Crystal, Symmetry, System, Theory, Remark, Result
amorphous Si61Al34Hf5 oxynitride with 25% N, -, -, ML-r2SCAN+rVV10, a learned potential made the glass, Young's modulus (Y) 131 GPa
ScInN2O6, P1, -, ML-DFT (r2SCAN), -, rigidity modulus 25 GPa
Sc10Zn3Ni5Au2, Cm, -, "ML-r2SCAN, quasi-harmonic to first order", -, average linear CTE at 300 K (r2SCAN) 13 ppm/K
Cu3ScIr2O6(11-20) slab, P63/mcm, -, ML-DFT (r2SCAN), -, E_vac − E_VBM 4.8 eV
CdGa2Se2S2, P-42m, -, ML-r2SCAN+rVV10, -, heat of formation -0.8 eV per atom
a-Sr0.8Ta0.2O1.11N0.12/4H-SiC interface, -, -, ML-r2SCAN with hybrid band edges, a learned potential made the glass; this method failed a lab check, conduction-band offset ΔE_c (insulator minus the semiconductor) -0.4 eV
a-Be0.8Si0.2O1.2/GaSb interface, -, -, ML-r2SCAN with hybrid band edges, a learned potential made the glass; this method failed a lab check, conduction-band offset ΔE_c (insulator minus the semiconductor) 3.6 eV
CaSi2Se5(010) slab, Cmce, from the bulk band edges, ML-DFT (r2SCAN), -, E_vac − E_VBM 6.0 eV
ScNi/Si(110) interface, -, -, ML-DFT (r2SCAN), -, γ_int -0.6 J m⁻²
ScGe4BPd5Au3, I4/mmm, -, ML-hybrid DFT (HSE06), -, estimated band gap E_g 0.0 eV
Fe2Sb3Hf, Pm, -, ML-DFT (r2SCAN), -, rigidity modulus 47 GPa
Rh6AuGe2, P-62m, -, ML-DFT (r2SCAN), -, bare plasma frequency ω_pl 3.2 eV